All results below come from a machine-learned surrogate that estimates what the named method would give; none is a calculation or measurement. Some random noise has been added.

Note on the NiAl(110)/fluorite-type NiSi2(110) junction incorporating 9.8e14 Al atoms per square centimetre (remark: this method has passed no lab check, and failed one on pairs that react): impurity-modified work of separation with surrogate r2SCAN+rVV10 is 2.7 J/m2.
For Al2O3 (C2/m) containing the Y-on-Al substitution and O at an interstitial site as nearest neighbours (remark: all defects neutral), surrogate HSE06 gives the defect-pair binding energy as 0.3 eV.
The segregation energy (minimum dopant energy over interface sites minus its energy within the semiconductor) for N at an interstitial site in the interfacial region of Mo (bcc)/Ge(001) (remark: an idealized interface), according to surrogate r2SCAN, is -2.6 eV.
The value we adopt for the surrogate HSE06 cumulative binding energy of a single SBV defect in silicon (remark: all defects neutral) is 3.7 eV.
Here the binding energy (energy released when two neutral defects form a neutral pair) for substitutional Ba on the Ge site with interstitial Na as its nearest neighbour in Ge is given by surrogate HSE06 as 1.8 eV.
The pair dissociation energy (energy needed to split the neutral pair into isolated neutral defects) for Ca at a site normally held by Al next to the Si_As substitutional defect in AlAs, according to surrogate HSE06, is about 0.32 eV.
Surrogate r2SCAN puts the dopant segregation energy (best interface site relative to the semiconductor interior, negative if the interface is preferred) for a substitutional Sn atom at the junction of Ta5Si3 (relaxed from COD 1528331) and Si(111) (remark: an idealized interface) at about 0.0 eV.
In surrogate r2SCAN, the interfacial work of separation (both surfaces relaxed, impurity retained by the one that binds it more strongly) associated with La2O3(0001) (A-type sesquioxide structure) covered first with B at a dose of 9.6e14 cm^-2 and then with Pt(111) (remark: not checked against measurements) is 2.0 J/m².
Here the solute segregation energy (energy with the dopant at its preferred interface site less that with it in the semiconductor) for the B-on-Ge substitution at the interface of In (body-centred tetragonal) on Ge(110) (remark: an idealized interface) is given by surrogate r2SCAN as -0.1 eV.
The surrogate HSE06 functional places the pair dissociation energy (energy needed to split the neutral pair into isolated neutral defects) for the nearest-neighbour pair of an interstitial Pd atom and Se on the C sublattice in 4H-SiC at about 1.08 eV.
The surrogate r2SCAN prediction for the interfacial work of separation of La(001) bonded to GaN(11-20) (wurtzite structure) with Al at a dose of 2.6e14 cm^-2 in between (remark: not checked against measurements) is 2.3 J/m2.
Using surrogate HSE06, we find that the pair binding energy for La at a site normally held by Ge immediately neighbouring the Cu-on-Si substitution in SiGe (F-43m) (remark: all defects neutral) is 1.6 eV.
According to surrogate r2SCAN, the segregation energy (best interface site versus semiconductor bulk, negative values favour pile-up) for P substituting for Si where V3Ge meets Si(001) (remark: an idealized interface) equals -0.9 eV.
The surrogate HSE06 data give the total complex binding energy (summed formation energies of the neutral constituents minus that of the neutral cluster) for the MgB3V cluster in silicon as about 3.32 eV.
The surrogate r2SCAN dopant segregation energy (positive if the dopant prefers the semiconductor interior to every interface site) for Mo3Ge on Si(110) with a single S interstitial at the interface (remark: an idealized interface) is -1.91 eV.
[surrogate HSE06] The neutral-pair binding energy (positive when the pair is more stable than its separate neutral parts) for the Ca_Si substitutional defect next to substitutional S on the Ge site in SiGe, ordered as zinc blende (the real alloy is random) is 3.12 eV.
Result for the Cu(111)/ZrO2-ended cubic perovskite-type BaZrO3(001) interface with B at 1.9 atoms per nm² (remark: this method failed a lab check: a work of adhesion's change between two substrates), surrogate r2SCAN+rVV10 level, work of separation (relaxed separated slabs minus the joined interface, per unit area, with the impurity on its preferred side): 1.76 J/m².
